Wherever a method is named below, the value is a machine-learned estimate of what it would give, not a calculation or measurement. Some random noise has been added.

Method: ML-estimated HSE06; property: neutral binding energy (referenced to the two isolated neutral defects, positive if pairing is favoured); structure: the Pd-on-Si substitution next to the Al interstitial in SiGe, ordered as zinc blende (the real alloy is random); value: 2.58 eV.
As for the nearest-neighbour configuration of Sn occupying one Ge site and the Zr interstitial in Ge, the binding energy (separated minus paired, all defects neutral) with ML-estimated HSE06 comes out at 0.2 eV.
For interstitial Mn bound to a vacant site bordered by four Al in substitutional positions in Ge, we find the ML-estimated HSE06 capture energy (drop in energy on adding one neutral interstitial to the neutral cluster) to be about 2.50 eV.
Next is the 1NN complex of the Mg_Ge substitutional defect with an extra Pd atom between lattice sites in Ge, where ML-estimated HSE06 puts the complex binding energy (sum of the two neutral formation energies minus that of the neutral pair) at 1.6 eV.
